Estimated by a model fitted to DFT

diamond, Zr_C-V_C pair in the 0 charge state by estimated r2SCAN => activation energy for migration 9.14 eV
wurtzite GaN, complex of substitutional Si on the N site and Li occupying one Ga site at nearest-neighbour separation by ML-predicted HSE06 (remark: shallow levels aren't counted) => energy of the +1/-1 transition above the valence band top 1.85 eV
anatase (TiO2), single Cr interstitial directly beside a single O vacancy by ML-HSE06 (remark: shallow levels aren't counted) => thermodynamic charge transition level (+4/+3) from the valence band 2.53 eV
monoclinic HfO2, nearest-neighbour configuration of the S_O substitutional defect and the Co interstitial by estimated HSE06 => association energy for S_O(0) + Co_i(-1) → S_O–Co_i(-1) 0.67 eV